In place of calculations or measurements, all entries below give a machine-learned model's estimate of what the named method would yield. Some random noise has been added.

Modelling the interface between Ti (0001) and HfC (001) containing hydrogen at a coverage of 0.27 ML (remark: this method has passed no lab check, and failed one on pairs that react) with ML-r2SCAN+rVV10, one finds that the interfacial work of separation is 3.0 J/m2.
Turning to the Pt (001)/IrO$_2$ (110) boundary decorated with an amount of boron equivalent to 1.00 ML (remark: this method has passed no lab check, and failed one on pairs that react), the ML-r2SCAN+rVV10 relaxed work of adhesion amounts to about 3.42 J/m2.
The work of separation (relaxed separated slabs minus the joined interface, per unit area, with the impurity on its preferred side) for an overlayer of Ta (110) on Pd$_2$Si (10-11) with 12.9 atoms of sulfur per square nanometre at the buried interface (remark: this method has passed no lab check, and failed one on pairs that react), according to ML-r2SCAN+rVV10, is 1.1 J/m2.
What does ML-r2SCAN meta-GGA give for the relaxed separation energy per unit area of the Au (111)/TaSi$_2$ (10-11) stack with a sheet density of 8.1e14 zirconium atoms per cm² between the layers (remark: not checked against measurements)? 2.7 J/m2.
